Estimated by a model fitted to DFT

| Formula | Functional | Remark | Work of separation [J/m²] |
|---|---|---|---|
| rhombohedral LiPb(10-11)/bct Pa(110) interface | ML-estimated r2SCAN+rVV10 | - | 2.71 |
| L12 PaIr3(111)/hexagonal Ta3AlC2(0001) interface | ML-estimated r2SCAN+rVV10 | - | 5.09 |
| L21 Co2FeGa(100)/cubic CsCl(110) interface | ML-estimated r2SCAN+rVV10 | this method failed a lab check: work of separation | 0.44 |
| cubic LaRu2(100)/hexagonal MoC(10-10) interface | ML-estimated r2SCAN+rVV10 | - | 4 |
| cubic ZrC(100)/CrSi2-type NbGe2(10-10) interface | ML-estimated r2SCAN+rVV10 | - | 2.41 |
| P63/mmc Be(0001) on Fm-3m K2S(111) | ML-estimated r2SCAN+rVV10 | this method failed a lab check: work of separation | 0.42 |
| Na(110) on MoB(110) (α-MoB structure) | ML-estimated r2SCAN+rVV10 | this method has passed no lab check, and failed one on pairs that react | 1.53 |
| interface between Re(0001) and spinel-structured MgAl2O4(001) | ML-estimated r2SCAN+rVV10 | this method failed a lab check: a work of adhesion's change between two substrates | 0.9 |
| P63/mmc AlTi4N3(0001) on Im-3m K(100) | ML-estimated r2SCAN+rVV10 | - | 1.05 |
| Fm-3m Rb2PtCl6(110) on F-43m NbFeSb(110) | ML-estimated r2SCAN+rVV10 | - | 1.39 |
| orthorhombic Ti3B4(001)/orthorhombic Ni3B(010) interface | ML-estimated r2SCAN+rVV10 | - | 5.05 |
| tetragonal Pd4S(001)/chalcopyrite CaGeN2(100) interface | ML-estimated r2SCAN+rVV10 | this method failed a lab check: work of separation | 2.29 |
| interface between Ca(111) and WC-terminated ζ-Fe2N-structured W2C(110) | ML-estimated r2SCAN+rVV10 | this method has passed no lab check, and failed one on pairs that react | 2.75 |
| P63/mcm Hf5Ge3(10-11) on P63/mcm Hf5Si3(10-11) | ML-estimated r2SCAN+rVV10 | - | 4.02 |
| face-centered cubic Au(100)/orthorhombic PdSi(011) interface | ML-estimated r2SCAN+rVV10 | - | 2.49 |
| hexagonal WN(0001)/rhombohedral LiPb(10-11) interface | ML-estimated r2SCAN+rVV10 | - | 3.2 |